crystal, space group, system, functional, E_surf [J m-2]
tetragonal lanthanum manganese aluminum germanide (LaMnAlGe₂), No. 119, (100) slab, ML-r²SCAN, 0.98
AgBe2InTe4, I-42m, (101) surface, ML-r2SCAN+rVV10, 0.50
Cs4AsP3O12, Pbcm, (100) surface, ML-r²SCAN, 0.24
tetragonal strontium zinc nitride (Sr₇ZnN₂), No. 123, (001) slab, ML-r²SCAN, 0.43
monoclinic P₆Ra₃Si₄ (001) surface, No. 11, -, ML-r2SCAN+rVV10, 0.76
RbCuSe2, C2/c, (010) surface, ML-r2SCAN+rVV10, 0.25
YOsB4, Pbam, (211) surface, ML-r²SCAN, 2.32
tetragonal AlCu₂ITe₂ (112) surface, No. 119, -, ML-r²SCAN, 0.29
tetragonal molybdenum germanide (Mo₄Ge₇), No. 116, (201) slab, ML-r²SCAN, 1.52
orthorhombic AgF₅Se (100) surface, No. 62, -, ML-r²SCAN, 0.15
hexagonal N₄SbZr₅ (213̄0) surface, No. 194, -, ML-GGA-PBEsol, 1.78
orthorhombic magnesium palladium oxide (MgPdO₃), No. 63, (131) slab, ML-r²SCAN, 1.65
orthorhombic plutonium tin oxide (Pu₃SnO₈), No. 29, (100) slab, ML-r²SCAN, 1.12
orthorhombic calcium zinc titanium oxide (Ca₂ZnTiO₅), No. 62, (210) slab, ML-r2SCAN+rVV10, 1.30
monoclinic calcium scandium indium telluride (CaSc₇In₈Te₁₆), No. 12, (110) slab, ML-r²SCAN, 0.31
Th5TiSiSb3Te, Pmm2, (010) surface, ML-r²SCAN, 0.87